{"compound": "Ca3Mg4Y2", "space_group": "C2/m", "method": "ML-DFT-r2SCAN", "cohesive energy Ec including the spin-orbit interaction [eV/atom]": 2.41}
{"compound": "CuZnF4", "space_group": "C2/c", "method": "ML-r2SCAN+U", "Young modulus [GPa]": 77}
{"compound": "Cs2CaH4", "space_group": "I4/mmm", "method": "ML-DFT-r2SCAN", "refractive index (RI)": 1.74}
{"compound": "Ho3CuSiS7", "space_group": "P6_3", "method": "ML-DFT-r2SCAN", "elastic constant C11 [GPa]": 136}
{"compound": "Sn3P4", "space_group": "P-43m", "method": "ML-DFT-HSE06", "below-gap reflectance": 0.302}
{"compound": "Sr2OBrF", "space_group": "P3m1", "method": "ML-r2SCAN+rVV10 shifted to the HSE06 gap", "ordinary-ray index of refraction at a wavelength of 589 nm": 1.75}
{"compound": "Sr3Mn2Ni9O14", "space_group": "Cmcm", "method": "ML-r2SCAN+U", "ZPE [meV atom⁻¹]": 57.7}
{"compound": "Sc3InAg2Ga3", "space_group": "P3m1", "method": "ML-DFT-r2SCAN", "optical reflectivity R at 450 nm [%]": 47.3}
{"compound": "PtTeIn4", "space_group": "C2/m", "method": "ML-r2SCAN+rVV10", "resistivity–mean free path product along the worst axis [×10⁻¹⁶ Ω m²]": 34.9}
{"compound": "EuCuOP", "space_group": "P4/nmm", "method": "ML-DFT-r2SCAN", "imaginary part of the interband dielectric function at 2 eV": 2.51}
{"compound": "junction between AlAsP (P fraction 0.25) and In0.375Al0.5Ga0.125As, pseudomorphic on InAs0.125P0.875(001)", "method": "ML-HSE06 + spin-orbit coupling", "predicted Eg(first layer) [eV]": 1.51}
{"compound": "CaSrMn2O6", "space_group": "P6_3/mmc", "method": "ML-r2SCAN+U and HSE06", "electronic polarisability [Å³ per formula unit]": 15.9}
{"compound": "Cu2MgO4", "space_group": "R3m", "method": "ML-DFT-r2SCAN", "logarithmic derivative of the magnetic moment with respect to volume": 0.16}
{"compound": "CeScFeHgF12", "space_group": "P21/m", "method": "ML-DFT-r2SCAN", "ionic dielectric constant": 8.8}
{"compound": "LaYPd4F22", "space_group": "P4/mmm", "method": "ML-r2SCAN shifted to the HSE06 gap", "ordinary-ray index of refraction at a wavelength of 589 nm": 1.81}
{"compound": "ScIn3Al9", "space_group": "C2/m", "method": "ML-DFT-r2SCAN", "elastic constant C66 [GPa]": 26.0}
{"compound": "Ba2Co9O14", "space_group": "R-3", "method": "ML-r2SCAN+U", "logarithmic derivative of the magnetic moment with respect to volume": 0.34}
{"compound": "ScPd5", "space_group": "P-62m", "method": "ML-DFT-r2SCAN", "Young modulus [GPa]": 141}
{"compound": "ordered ScIn0.5Ga1.5", "space_group": "Fmmm", "method": "ML-DFT-r2SCAN", "optical reflectivity R at 450 nm [%]": 53.8}
{"compound": "Ni2(YO3)H", "space_group": "Pnma", "system": "for T = 300 K", "method": "ML-DFT-r2SCAN", "lattice contribution to the thermal conductivity [W/m·K]": 8.9}
{"compound": "Hf2Ti4Mo3N9", "space_group": "P-6m2", "method": "ML-DFT-r2SCAN", "imaginary part of the interband dielectric function at 0.5 eV": 48}
{"compound": "Ca2ScMgTe4", "space_group": "P2/m", "method": "ML-r2SCAN+rVV10", "imaginary part of the interband dielectric function at 3 eV": 3.54}
{"compound": "TlLaBeF6", "space_group": "P-1", "method": "ML-r2SCAN shifted to the HSE06 gap", "long-wavelength birefringence": 0.0177}
{"compound": "Sb2Pd3ZnGa4", "space_group": "P-4m2", "method": "ML-DFT-r2SCAN", "cohesive energy Ec including the spin-orbit interaction [eV/atom]": 3.34}